Formula & Method & Contact potential difference Φ(film) − Φ(substrate) [eV] \\
\hline
P63/mmc AlTi4N3(0001) on Fd-3m LaMg2(110) & ML-r²SCAN+rVV10 & 1.65 \\
LaPt$_2$(111)/V$_6$Si$_5$(011) stack & ML-r²SCAN+rVV10 & -0.57 \\
YbSi$_2$(11$\bar{2}$0)/Pt(100) stack & ML-r²SCAN+rVV10 & -1.87 \\
TiN(100)/TiSi$_2$(010) [Fddd] stack & ML-r²SCAN+rVV10 & -1.63 \\
YSe(100)/hexagonal La(0001) stack & ML-r²SCAN+rVV10 & -0.74 \\
ScAl$_3$(110)/Ho(0001) stack & ML-r²SCAN+rVV10 & 0.64 \\
A15 W(100)/Re(10$\bar{1}$0) stack & ML-r²SCAN+rVV10 & 0.25 \\
Cmcm YSi(001) on Fm-3m Co2MnSi(110) & ML-r²SCAN+rVV10 & -1.46 \\
Cd(0001)/V(111) stack, lattice match 2 & ML-r²SCAN+rVV10 & 0.05 \\
Nb$_6$C$_5$(11$\bar{1}$)/Au(111) stack & ML-r²SCAN+rVV10 & -1.63 \\
TiC(100)/Cu(110) stack, lattice match 3 & ML-r²SCAN+rVV10 & 0.04 \\
hexagonal YSi$_2$(11$\bar{2}$0)/L21 Rh$_2$MnSi(111) stack & ML-r²SCAN+rVV10 & -0.24 \\
P4/nmm CuMnAs(100) on Fm-3m Au(111) & ML-r²SCAN+rVV10 & -1.04 \\
ZrRu(110)/Mo(110) stack & ML-r²SCAN+rVV10 & -0.40 \\
TiN(100)/hexagonal Co(10$\bar{1}$0) stack & ML-r²SCAN+rVV10 & -1.98 \\
Ti(0001)/ZrGe$_2$(021) stack & ML-r²SCAN+rVV10 & -0.05 \\